Machine-learning estimates, not calculations

zinc-blende InP, K on the In sublattice and Ti on the In sublattice side by side | surrogate HSE06 (remark: shallow levels aren't counted) | 0/-1 level, VBM-referenced 0.34 eV
c-In2O3, interstitial In beside Br at an O site | surrogate HSE06 | binding energy of the pair in charge state +2 -0.28 eV
monoclinic HfO2 [P21/c], complex of a C_O substitution and a Co interstitial | ML-HSE06 (remark: shallow levels aren't counted) | 0/-1 level, VBM-referenced 3.45 eV
litharge-type SnO, interstitial Si atoms in the +4 charge state | estimated r2SCAN | migration energy 1.28 eV
cubic Y2O3, Zn on the Y sublattice and Zr occupying one Y site side by side | estimated HSE06 | binding energy in the neutral charge state 4.55 eV
monoclinic Ga2O3, one Ca atom in place of a host Ga atom directly beside Mg on the Ga sublattice | ML-predicted HSE06 | binding energy (positive if they attract) (Fermi level at the conduction band's bottom) -0.47 eV
corundum (Al2O3), Y on Al's site next to interstitial Cr | ML-predicted HSE06 | reaction energy gain for Y_Al(0) + Cr_i(0) → Y_Al–Cr_i(0) 0.44 eV
TiO2 [I41/amd], interstitial F diffusion, anatase, charge -1 | estimated r2SCAN | diffusion barrier 0.58 eV
MgO [Fm-3m], C on O's site next to interstitial F | estimated HSE06 | stabilization energy of the pair in C_O(+4) + F_i(+1) → C_O–F_i(+5) 4.02 eV
InGaZnO4 [P2/m], nearest-neighbor pair of zirconium replacing a zinc atom and a manganese atom occupying a zinc site, an ordered alloy | ML-HSE06 (remark: shallow levels aren't counted) | ε(+3/+2) − E_V 0.63 eV
monoclinic ZrO2, complex of Ba replacing a Zr atom and a Cr interstitial | surrogate HSE06 | binding energy associated with Ba_Zr(-2) + Cr_i(-1) → Ba_Zr–Cr_i(-3) 0.01 eV
rutile GeO2, Be_i-N_i pair | estimated HSE06 (remark: shallow levels aren't counted) | position of the +2/+1 level above the VBM 1.13 eV
wurtzite GaN [P63mc], Li interstitial and Mo on the Ga sublattice on neighbouring sites | ML-estimated HSE06 (remark: shallow levels aren't counted) | ε(+4/+3) above the valence band maximum 0.36 eV
wurtzite AlN, substitutional Li on the Al site with P occupying one Al site as its nearest neighbour | ML-estimated HSE06 (remark: shallow levels aren't counted) | 0/-2 thermodynamic level (from VBM) 4.88 eV
cubic BN, P on N's site next to interstitial Na | ML-estimated HSE06 | pair binding energy at total charge 0 0.35 eV
Cu [Fm-3m], C_Cu–V_Cu pair, fcc | estimated r2SCAN | diffusion barrier 1.01 eV